Predictions of a model fitted to DFT for materials that may not exist (not calculations).

RbBiSnCl6 (P312) by ML-r2SCAN+rVV10 -> CBM effective mass 0.98 m_e
Ce3Gd3Bi2Te2S10 (Pnma) by ML-r2SCAN -> CBM effective mass 1.17 m_e
NaIn2VF6 (R-3m) by ML-r2SCAN+U -> CBM effective mass 23.0 m_e
ZnNpO4 (R3m) by ML-r2SCAN -> CBM effective mass 4.5 m_e